Neural-network predictions for possibly hypothetical materials:

Compound; Space group; Functional; Estimated band gap [eV]
Al2MoO4(SeO3)2; Pnma; ML-HSE06; 4.88
KLiSi2O5; P21; ML-HSE06; 6.66
Rb3CeNp3Pt3S10; Pc; ML-HSE06; 0.10
CaS6Sn2; P4/mmm; ML-HSE06; 0.07
LiCa2Si3; Pnnm; ML-HSE06; 0.00
Ge2Te3; C2/c; ML-HSE06; 1.35
Zr8In8Cu7IrSe24; Cc; ML-HSE06; 1.06
AgPN2; I-42d; ML-HSE06; 3.39
CaZr(BO3)2; R-3; ML-DD-RSH-CAM with spin-orbit coupling; 8.57
Sc2MgZr4Ru4Si4; P-42m; ML-HSE06; 0.71
MoSeO3F; P-1; ML-HSE06; 2.42
As2Ca3; P21/c; ML-HSE06; 1.90